Within ML-r²SCAN+U, W$_{2}$VTiO$_{8}$ (P$\bar{1}$) is found to have an electron effective mass of 3.1 mₑ. Within ML-DFT (r2SCAN), TiAlLaO$_{6}$ (C2) is found to have an electron effective mass of 6.5 mₑ. YRb$_{3}$S$_{3}$ (P2$_{1}$3) was studied in ML-r²SCAN+rVV10, where its electron effective mass equals 0.49 mₑ. Si3As2O9 (P63/m) was studied in ML-DFT (r2SCAN), where its electron effective mass equals 1.66 mₑ. Within ML-r²SCAN+U, CrNa$_{2}$KO$_{4}$ (I222) is found to have an electron effective mass of 9.2 mₑ. Within ML-r²SCAN+rVV10, TlLaTe2 (R-3m) is found to have an electron effective mass of 0.82 mₑ. Within ML-r²SCAN+U, Cr$_{4}$O$_{5}$F$_{2}$ (C2/c) is found to have an electron effective mass of 3.1 mₑ. Cd$_{4}$Li$_{3}$NaCl$_{12}$ (P$\bar{1}$) was studied in ML-r²SCAN+rVV10, where its electron effective mass equals 0.47 mₑ. Within ML-HSE06 with spin-orbit coupling where it matters, over all directions, LiNaK$_{2}$Te$_{2}$ (Ibam) (carriers: electrons) is found to have an electron effective mass of 0.268 mₑ. Within ML-r²SCAN+U, Tc$_{2}$Co$_{3}$Ba$_{6}$O$_{17}$ (R$\bar{3}$m) is found to have an electron effective mass of 7.4 mₑ. Si$_{2}$Se$_{3}$ (P$\bar{3}$1m) was studied in ML-r²SCAN+rVV10, without spin-orbit coupling, over all directions, where its electron effective mass equals 0.45 mₑ. Ta$_{2}$Pr$_{2}$O$_{7}$Cl$_{2}$ (P2$_{1}$) was studied in ML-DFT (r2SCAN), where its electron effective mass equals 2.07 mₑ. In9Ga4S6N9 (C2/m) was studied in ML-DFT (r2SCAN), where its electron effective mass equals 0.160 mₑ. LiRhS2 (P-1) was studied in ML-DFT (r2SCAN), where its electron effective mass equals 0.69 mₑ. Pb$_{4}$CdZn$_{3}$O$_{12}$ (C2) was studied in ML-DFT (r2SCAN), where its electron effective mass equals 0.168 mₑ. Within ML-HSE06 with spin-orbit coupling where it matters, over all directions, Mg2Nb2O7 (Fd-3m) is found to have an electron effective mass of 0.69 mₑ. Within ML-r²SCAN+U, Fe$_{2}$MnV$_{3}$P$_{6}$O$_{24}$ (P3m1) is found to have an electron effective mass of 16.3 mₑ. Within ML-r²SCAN+U, NiZr4(PO4)6 (Pc) is found to have an electron effective mass of 30 mₑ. Within ML-r²SCAN+U, MoTiBa$_{2}$O$_{6}$ (P2$_{1}$/c) is found to have an electron effective mass of 0.88 mₑ. Within ML-DFT (r2SCAN), Zr$_{3}$Mg$_{2}$O$_{8}$ (C2/m) is found to have an electron effective mass of 1.12 mₑ. (H3O)HSO4 (P21/c) was studied in ML-r²SCAN+rVV10, where its electron effective mass equals 0.55 mₑ. Within ML-r²SCAN+U, VCrMg$_{14}$O$_{16}$ (P4/mmm) is found to have an electron effective mass of 5.0 mₑ. UBaRb$_{2}$S$_{4}$ (P2/m) was studied in ML-r²SCAN+rVV10, where its electron effective mass equals 3.9 mₑ. Within ML-r²SCAN+rVV10, TiH2F6 (C2/c) is found to have an electron effective mass of 18.0 mₑ. Pb$_{2}$Co$_{3}$CrF$_{16}$ (P2$_{1}$/m) was studied in ML-r²SCAN+U, where its electron effective mass equals 22.6 mₑ. GdLa$_{2}$Na$_{3}$O$_{6}$ (R$\bar{3}$m) was studied in ML-DFT (r2SCAN), where its electron effective mass equals 0.78 mₑ. Within ML-r²SCAN+U+rVV10, TcTiK$_{10}$I$_{16}$ (Imm2) is found to have an electron effective mass of 21.2 mₑ. LaNa$_{2}$KBr$_{6}$ (R3) was studied in ML-r²SCAN+U, where its electron effective mass equals 47 mₑ. Se$_{14}$H$_{10}$F$_{2}$O$_{2}$ (P$\bar{1}$) was studied in ML-r²SCAN+rVV10, where its electron effective mass equals 1.09 mₑ. Within ML-DFT (r2SCAN), Ti$_{2}$HfSr$_{3}$O$_{9}$ (P$\bar{3}$m1) is found to have an electron effective mass of 0.81 mₑ. Within ML-r²SCAN+rVV10, RbKZnI4 (P21/m) is found to have an electron effective mass of 0.40 mₑ. Within ML-DFT (r2SCAN), PrCuO2 (R-3m) is found to have an electron effective mass of 0.71 mₑ.